Output of a DFT surrogate for real and hypothetical materials (not simulated directly):

According to ML-r2SCAN+U and HSE06, hexagonal Ge3Mn(SeO4)2(OH)6·3H2O (P63/mmc) has a static εr of 6.06. According to ML-r2SCAN+U and HSE06, orthorhombic CdCo(AsO4)(OH) (Pnma) has a static εr of 8.7.